Neural-network predictions for real and hypothetical materials (not first-principles results)

Q: What does ML-r2SCAN give for rhombohedral SrMg2Ti2Ga2 in R-3m?
A: The solar absorptance of an opaque sample is 46 %.

Task: estimate the ML-r2SCAN result for tetragonal ScGe2Zn4 in P42/mnm.
Answer: solar absorptance of an opaque sample 40 %

Task: estimate the ML-r2SCAN result for monoclinic Ni2ZnSb in P21/c.
Answer: solar absorptance of an opaque sample 43 %

Task: estimate the ML-r2SCAN result for tetragonal Ag2Re3 in I4/mmm.
Answer: solar absorptance of an opaque sample 37 %

Q: What does ML-r2SCAN give for orthorhombic Ca2ScAlIn6Ga2 in Cmcm?
A: The solar absorptance of an opaque sample is 28 %.

Q: What does ML-r2SCAN give for tetragonal Al2FeGe2 in I4/mmm?
A: The solar absorptance of an opaque sample is 45 %.

Task: estimate the ML-r2SCAN result for Zr2TaRu5Si2 in P4/mbm.
Answer: solar absorptance of an opaque sample 48 %

Task: estimate the ML-r²SCAN+rVV10 result for rhombohedral BaGa2As2 in R-3m.
Answer: solar absorptance of an opaque sample 61 %